{"formula": "orthorhombic LiAg4Sb", "sg": "Cmmm", "xc": "ML-r2SCAN meta-GGA", "predicted band gap Eg [eV]": 0.0}
{"formula": "Ga0.6875In0.3125P/Ga0.625Al0.375As heterostructure on a (110) GaAs substrate", "xc": "ML-HSE06+SOC", "remark": "this method failed a lab check", "conduction band offset Ec(Al0.375Ga0.625As) − Ec(In0.3125Ga0.6875P) [eV]": 0.1}
{"formula": "tetragonal CdZnTe2(100) [zincblende (110)]/rhombohedral LiNbO3(11-20) junction", "xc": "ML-r²SCAN+rVV10 with HSE06 band edges", "valence band offset Ev(CdZnTe2) − Ev(LiNbO3) [eV]": 3.5}
{"formula": "GeS2", "sg": "P21/c", "case": "(001) surface", "xc": "ML-r²SCAN+rVV10", "ionization potential [eV]": 6.7}
{"formula": "monoclinic calcium pyrovanadate", "sg": "C2/m", "case": "Mo atom occupying a vanadium lattice site (Mo_V)", "xc": "ML-HSE06 hybrid DFT", "remark": "further charges may be stable", "E(1+/0) - E_VBM [eV]": 3.7}
{"formula": "triclinic RbZn3Ni3O9", "sg": "P-1", "case": "migration of the Zn vacancy, ion charge: 2, path: the easiest", "xc": "ML-r²SCAN on a learned potential's paths", "migration energy barrier [eV]": 1.0}
{"formula": "cubic Fr2NaScBr6", "sg": "Fm-3m", "xc": "ML-r²SCAN+rVV10", "elastic shear modulus [GPa]": 13}
{"formula": "orthorhombic FeCo2Pt2(010) surface", "sg": "Ama2", "xc": "ML-r2SCAN meta-GGA", "workfunction [eV]": 5.0}
{"formula": "melt-quenched amorphous Ge33As36Se22S9 (at.%)", "xc": "ML-r²SCAN+rVV10", "remark": "a learned potential made the glass", "formation energy relative to the pure elements [eV atom⁻¹]": 0.0}
{"formula": "rhombohedral Y6WO12", "sg": "R-3", "case": "Zr atom occupying an Y lattice site (Zr_Y)", "xc": "ML-r²SCAN with HSE06 band edges", "remark": "further charges may be stable", "E(1+/0) - E_VBM [eV]": 3.5}
{"formula": "K4Pa3NbO12", "sg": "Im-3m", "xc": "ML-r2SCAN meta-GGA", "effective mass of holes [m_0]": 1.5}
{"formula": "Cu2HgGeTeS3", "sg": "Cm", "case": "Mg on Cu's site", "xc": "an ML model of the study of a defect (r²SCAN, against HSE06's band edges)", "remark": "further charges may be stable", "defect formation energy at mid-gap under the most favorable growth conditions [eV]": 0.6}
{"formula": "cotunnite-type BaH2(100)/monoclinic AlGa3N4(010) [wurtzite (11-20)] junction", "xc": "ML-r²SCAN+rVV10 with HSE06 band edges", "valence band offset Ev(BaH2) − Ev(AlGa3N4) [eV]": -0.2}
{"formula": "MnFe2O5", "sg": "C2/c", "xc": "ML-r²SCAN+U", "remark": "without LO-TO splitting", "highest optical phonon frequency at Γ [cm^-1]": 718}
{"formula": "Rb2BaSiO4", "sg": "C2/m", "xc": "ML-r2SCAN meta-GGA", "bulk modulus [GPa]": 50}
{"formula": "monoclinic NaH2AsO4", "sg": "P21", "xc": "ML-r2SCAN meta-GGA", "optical permittivity ε_opt": 2.4}
{"formula": "Pt3Sn(111) on AlF3(01−12) (rhombohedral trifluoride structure)", "xc": "ML-r²SCAN+rVV10 with HSE06 band edges", "Schottky barrier to the conduction band [eV]": 2.2}
{"formula": "melt-quenched amorphous (Nb2O5)0.652(La2O3)0.134(GeO2)0.214", "xc": "ML-r²SCAN+rVV10", "remark": "a learned potential made the glass", "elastic modulus (E) [GPa]": 68}
{"formula": "a-Co61Zr39 (at.%)", "xc": "ML-r2SCAN meta-GGA", "remark": "a learned potential made the glass; the modulus is about 15% above a fully relaxed glass's", "elastic modulus (E) [GPa]": 107}
{"formula": "melt-quenched amorphous Si0.6Y0.17Ta0.13Sr0.1O1.716N0.11", "xc": "ML-r2SCAN meta-GGA", "remark": "a learned potential made the glass", "energy of formation (E_form) [eV atom⁻¹]": -3.0}
{"formula": "orthorhombic Bi2MoO6(100) on tetragonal TeO2(101)", "xc": "ML-r²SCAN+rVV10", "remark": "this method failed a lab check", "work of separation (WoS) [J m⁻²]": 0.8}
{"formula": "Zr4NiGa", "sg": "I422", "case": "(110) surface", "xc": "ML-r2SCAN meta-GGA", "workfunction [eV]": 3.4}
{"formula": "Ge/Ga0.3125In0.6875As heterostructure on a (001) InAs substrate", "xc": "ML-HSE06+SOC", "remark": "this method failed a lab check", "conduction band offset Ec(In0.6875Ga0.3125As) − Ec(Ge) [eV]": -0.1}
{"formula": "monoclinic ordered MgSiAs0.5P1.5", "sg": "C2", "case": "O atom occupying an As lattice site (O_As)", "xc": "ML-HSE06 hybrid DFT", "remark": "further charges may be stable", "E(0/1−) - E_VBM [eV]": 1.4}